Approximate values: calculated results with some random noise added.

For a defect pair of substitutional Ta on the Zr site and substitutional Y on the Zr site in monoclinic zirconia (P21/c, no. 14), the lowest energy found at a separation of 4.56 Å relative to the nearest-neighbor pair (charge state 0) expected from approximate r²SCAN is 0.11 eV.
For a defect pair of substitutional Be on the Ga site and substitutional Se on the As site in gallium arsenide, the lowest energy found at a separation of 4.7 Å relative to the nearest-neighbor pair (charge state 0) at the approximate r²SCAN level of theory is about 0.29 eV.
The lowest energy found at a separation of 4.6 Å relative to the nearest-neighbor pair (charge state +2) obtained with approximate r²SCAN for a defect pair of substitutional As on the Si site and substitutional P on the Ge site in zinc blende SiGe (an ordered alloy) (remark: As_Si–P_Ge(+2) can rearrange into a lower defect; As_Si–P_Ge can rearrange into a lower defect) is -0.21 eV.
With approximate r²SCAN, the lowest energy found at a separation of 4.54 Å relative to the nearest-neighbor pair (charge state -3) for a defect pair of substitutional Ca on the Hf site and substitutional Sc on the Hf site in monoclinic hafnium oxide is 0.0 eV.
For the lowest energy found at a separation of 3.22 Å relative to the nearest-neighbor pair (charge state +2) of a defect pair of substitutional F on the O site and substitutional Ge on the Al site in α-alumina, approximate r²SCAN yields about -0.11 eV.
Density functional theory with approximate r²SCAN puts the lowest energy found at a separation of 3.73 Å relative to the nearest-neighbor pair (charge state 0) for a defect pair of substitutional Be on the Ga site and substitutional S on the N site in gallium nitride at about 1.1 eV.
Q: What is the approximate r²SCAN lowest energy found at a separation of 2.95 Å relative to the nearest-neighbor pair (charge state 0) for Sn on C's site next to Sn on C's site in C (Fd-3m) (remark: Sn_C–Sn_C(0) may not be converged)? A: about -5.25 eV.
In the approximate r²SCAN description of a defect pair of substitutional Si on the Ga site and a vacancy on the Ga sublattice in gallium nitride, the lowest energy found at a separation of 4.5 Å relative to the nearest-neighbor pair (charge state -2) is 0.4 eV.
Approximate r²SCAN lowest energy found at a separation of 4.37 Å relative to the nearest-neighbor pair (charge state 0) for O on N's site next to Zn on Al's site in wurtzite AlN (P63mc): about 0.40 eV.
Result for C on O's site next to F on O's site in monoclinic ZrO2 (P21/c), approximate r²SCAN level, lowest energy found at a separation of 4.75 Å relative to the nearest-neighbor pair (charge state -1): about 0.49 eV.
